Estimates for ideal, clean interfaces

a CsAgO(100)/FeAs₂(010) stack was studied in ML-predicted r²SCAN+rVV10, where its W_sep equals 0.8 J m⁻².
a Mo₃Si(110)/Co₂MnGe(110) stack was studied in ML-predicted r²SCAN+rVV10, where its W_sep equals 4.73 J m⁻².
Within ML-predicted r²SCAN+rVV10, a PtGe₂(110)/LiF(100) stack (remark: this method failed a lab check: work of separation) is found to have a W_sep of 0.21 J m⁻².
Pnma Cd2GeAs4(001) on Pca21 ZrO2(100) was studied in ML-predicted r²SCAN+rVV10, where its W_sep equals 0.65 J m⁻².
F-43m BeTe(110) on P-4m2 AlInP2(112) [zincblende (110)] was studied in ML-predicted r²SCAN+rVV10, where its W_sep equals 1.58 J m⁻².
Within ML-predicted r²SCAN+rVV10, a LaRh(010)/Cs₂PtCl₆(110) stack (remark: this method failed a lab check: work of separation) is found to have a W_sep of 1.3 J m⁻².
Within ML-predicted r²SCAN+rVV10, an ErMg(100)/Ca₂Ga₂O₅(110) stack (remark: this method failed a lab check: work of separation) is found to have a W_sep of 2.38 J m⁻².
a FeAl₃Si₂(001)/PdAs₂(100) stack was studied in ML-predicted r²SCAN+rVV10, where its W_sep equals 2.43 J m⁻².